* TiCuO3 (C2/m): ML-DFT-r2SCAN elastic constant (C33) 202 GPa
* MgCa2Li4Si2N6 (C2/m), point defect Cu_Mg, growth conditions giving the lowest defect formation energy: ML-r2SCAN with HSE06 band edges (remark: further charges may be stable) formation energy with Fermi level at valence band top (charge +1) 0.62 eV
* Sr2Si (Pnma): ML-DFT-r2SCAN estimated least direct gap 0.64 eV
* CuP2Au5 (P-4m2): ML-DFT-r2SCAN bulk over shear modulus 5.32
* Sb(0001) coating on Sr-terminated SrHfO3(101): ML-r2SCAN+rVV10 spacing 3.11 Å
* Ga4Co3Fe (Im-3m): ML-DFT-r2SCAN net magnetic moment 0.001 μB per atom
* Al11Ag12SbSe12O12 (P1): ML-r2SCANh estimated band gap with spin-orbit coupling 2.00 eV
* IrAlTcN6 (P-31c): ML-r2SCAN+U vibrational free energy (50 K) 90.8 meV/atom
* orthorhombic FeP2(101)/cubic BaS(100) heterostructure: ML-r2SCAN+rVV10 with HSE06 band edges conduction offset (film less substrate) -0.29 eV
* Ca3Cu4Sn4 (Amm2): ML-DFT-r2SCAN permittivity at 633 nm (ε1) 0.9
* N4As2O4S5 (P1): ML-DFT-r2SCAN volume 18.7 Å³ per atom
* MgCu5Co6 (Cmmm): ML-DFT-r2SCAN sunlight absorbed by an opaque piece 32.0 %
* GaS (P6_3/mmc), point defect N_S: ML-DFT-HSE06 (remark: further charges may be stable) transition level below conduction band (0/-1) 1.80 eV
* Y12Nb8Co8Si23Sn3 (Pmm2): ML-DFT-r2SCAN transverse sound speed 3.78 km/s
* ZnSn2Te3 (P-3m1): ML-r2SCAN+rVV10 Young's modulus 61 GPa
* Ag5Al2Ga2 (C2/m): ML-DFT-r2SCAN absorption of a small sphere in water (400 to 700 nm) 11.3 μm²/μm³
* Pd5Ag2Tc5Sc12 (I4mm): ML-DFT-r2SCAN permittivity at 633 nm (ε1) -0.7
* Sn6P5 (C2/m): ML-r2SCAN+rVV10 interband ε2 (3 eV) 18.7
* NbCuSrS4 (I-4): ML-DFT-r2SCAN volume 25.6 Å³ per atom
* Y3AsP2 (P-3m1): ML-DFT-r2SCAN interband ε2 (0.75 eV) 1.47
* ScFeCa2AsO3 (P4/nmm): ML-DFT-r2SCAN elastic constant (C11) 189 GPa
* AuMnBr3 (Imm2), temp. 300 K: ML-r2SCAN+U heat capacity weighted anharmonic linewidth percent of frequency 6.10
* GaZn5Cu (C2/c): ML-DFT-r2SCAN mean interband ε2 from 800 to 2500 nm 54.3
* Rh2Os4C (Fd-3m), neutral point defect V_C, C-rich: ML-DFT-r2SCAN change of net moment 0.00 μB